Estimated by a model fitted to DFT

crystal	method	remark	work of separation [J/m²]
bcc W(110)/NdMg2(110)	ML-predicted r2SCAN+rVV10	-	3.1
In(001)/KBrO3(11-20)	ML-predicted r2SCAN+rVV10	this method failed a lab check: work of separation	0.4
TiSe2(0001)/IrSi(101)	ML-predicted r2SCAN+rVV10	-	0.8
MoB(001)/Bi2Te3(0001)	ML-predicted r2SCAN+rVV10	this method failed a lab check: work of separation	0.9
Pnnm NiSb2(010) on Fm-3m Ir(111)	ML-predicted r2SCAN+rVV10	-	2.5
Pt2Si3(0001)/Pt2Ge3(100)	ML-predicted r2SCAN+rVV10	-	2.7
CoSn(10-10)/SnO2(110)	ML-predicted r2SCAN+rVV10	this method failed a lab check: work of separation	1.5
HfMo2(110)/FeSi(110)	ML-predicted r2SCAN+rVV10	this method failed a lab check: work of separation	4.8
TiH2(101)/Mo2C(010)	ML-predicted r2SCAN+rVV10	-	3.4
TiB2(0001)/Co2FeAl(111)	ML-predicted r2SCAN+rVV10	-	5.1
P63/mmc Os(0001) on P63mc ZnO(10-10)	ML-predicted r2SCAN+rVV10	this method failed a lab check: work of separation	1.9
Fd-3m YRh2(110) on Fd-3m PrPt2(110)	ML-predicted r2SCAN+rVV10	-	4.2